Learned estimates of DFT results (not first-principles results):

At the ML-HSE06, on the structure from r²SCAN+U level, CoSbF5 in C2/c shows an ε<sub>∞</sub> of 2.54.
At the ML-r²SCAN+rVV10 level, tantalum diselenide/1L molybdenum diselenide shows a W<sub>ad</sub> (unrelaxed) of 0.32 J m⁻².
According to ML-r²SCAN, intermetallic UFeGa in P-62m, no. 189 has a Drude plasma energy ħΩ_p of 2.45 eV.
At the ML-r²SCAN level, the interface between niobium-tin and InGaAs<sub>2</sub>(001) shows an interface energy E<sub>int</sub> of 0.36 J m⁻².
At the ML-r²SCAN+rVV10 level, a film of magnesium heptaboride (011) (Imma) on rubidium germanium iodide (100) (Pm-3m) (remark: this method failed a lab check) shows an ideal work of separation of 1.02 J m⁻².
At the ML-r²SCAN with HSE06 band edges level, the interface between FeCo<sub>2</sub>Si and InAlAs<sub>2</sub>(001) (remark: this method failed a lab check) shows a Schottky barrier to the conduction band of 0.55 eV.
According to ML-r²SCAN+rVV10 with HSE06 band edges, CoGa(111) (Pm-3m) on a zirconia(100) (P4<sub>2</sub>/nmc) substrate, coincidence cell 2 (remark: this method failed a lab check) has a Schottky barrier to the conduction band of 1.90 eV.
According to ML-r²SCAN, silver containing dissolved tin at 700 kelvin has a segregation free energy at grain boundaries (ΔF<sub>seg</sub>) of -0.14 eV.
According to ML-r²SCAN, GeAlO<sub>x</sub> glass (Ge:Al = 78:22) (remark: a learned potential made the glass) has a static relative permittivity ε<sub>r</sub> of 6.37.
At the ML-r²SCAN+U+rVV10 and PBEsol+U level, BF<sub>2</sub>·2H<sub>2</sub>O in C2/m, no. 12 shows a static dielectric constant κ of 4.37.
At the ML-r²SCAN level, SiO<sub>2</sub>(130) surface in I4/m, no. 87 shows a surface energy per unit area of 1.24 J m⁻².
At the ML-r²SCAN+U level, Ni and Mg on each other's sites in Mg3NiO4 in Cmcm (charge: 0) shows a defect formation energy E<sub>form</sub> of a closely spaced antisite pair of 0.28 eV.
At the ML-HSE06 level, CdSn2O5 in Cmcm shows a static dielectric constant κ of 10.3.
At the ML-RPBE level, intermetallic Cu<sub>2</sub>Au<sub>3</sub>Zn<sub>2</sub>(10-7) surface in C2/m, no. 12 shows an adsorption energy of OH calculated with the RPBE functional of 0.20 eV.
According to ML-r²SCAN, nickel chromium oxide (Ni<sub>3</sub>Cr<sub>4</sub>O<sub>9</sub>) in C2/c, no. 15 has a formation energy per atom of -1.93 eV atom⁻¹.
According to ML-r²SCAN, a (11-20)-oriented surface of titanium iron boride (TiFeB) in P-62m, no. 189 has a surface energy per unit area of 3.25 J m⁻².
At the ML-HSE06 level, FeNi3Pt8 in P-3m1 shows an estimated E<sub>gap</sub> of 0.00 eV.
At the ML-r²SCAN level, tantalum molybdenum boride (TaMo<sub>2</sub>B) in Ama2, no. 40 shows a modulus of rigidity of 161 GPa.
At the ML-r²SCAN level, ZnSiO<sub>3</sub>(110) surface in Cm, no. 8 shows a surface energy per unit area of 0.89 J m⁻².
According to ML-r²SCAN with HSE06 band edges, Tb on Y's site in Y2WO6 in P212121 (in the growth that favours it most) (remark: further charges may be stable) has a defect formation energy E^f for a mid-gap Fermi level of 0.09 eV.
At the ML-r²SCAN level, Sc4InGaN2 in P2/m shows a Drude plasma energy ħΩ_p of 3.71 eV.
According to ML-r²SCAN, Ca<sub>4</sub>Hf<sub>2</sub>MgGa<sub>2</sub>C<sub>3</sub> in P222, no. 16 has an intrinsic resistivity at 300 K of 37.1 micro-ohm cm.
According to ML-r²SCAN, the crystalline VWN<sub>2</sub>/amorphous hafnium silicate interface, interfacial oxygen 2 nm⁻² (remark: a learned potential made the glass; this method failed a lab check) has a gate electrode EWF of 4.67 eV.
At the ML-r²SCAN+rVV10 with HSE06 band edges level, the Vac<sub>Ra</sub> defect in radium silver tin sulfide (RaAg<sub>2</sub>SnS<sub>4</sub>) in P3<sub>1</sub>21, no. 152 (remark: further charges may be stable) shows a (+1/0) donor level above the valence band of 0.08 eV.
At the ML-r²SCAN+U and HSE06 level, K2MnF4 in I4/mmm shows a static dielectric constant κ of 9.9.
According to ML-r²SCAN, lithium magnesium ruthenium hydride (LiMg<sub>2</sub>RuH<sub>7</sub>) in P6<sub>3</sub>/mmc, no. 194 has a formation energy per atom of -0.42 eV atom⁻¹.
According to an ML model of a learned potential, Si–As–Sb glass (8 at.% Si, 90 at.% As and 2 at.% Sb) has a density (d) of 4.42 g cm⁻³.
At the ML-r²SCAN level, cesium lutetium fluoride (Cs<sub>3</sub>LuF<sub>6</sub>) in P2<sub>1</sub>/c, no. 14 shows an average electron effective mass of 0.48 m0.
At the ML-r²SCAN with HSE06 band edges level, the interface between ScCu and In<sub>2</sub>AsP(001) (remark: this method failed a lab check) shows a Schottky barrier to the conduction band of -0.28 eV.
According to ML-r²SCAN+rVV10, Yb(OH)2F in P21/m has an effective mass of holes of 4.2 m0.
At the ML-r²SCAN and r²SCAN+rVV10 level, Ba<sub>4</sub>Na<sub>3</sub>PaSeS<sub>7</sub> in P-1, no. 2 shows an ε<sub>∞</sub> of 4.52.
At the ML-r²SCAN+rVV10 level, intermetallic Ca<sub>2</sub>LaAg<sub>2</sub>Au(110) surface in F-43m, no. 216 shows a WF of 3.00 eV.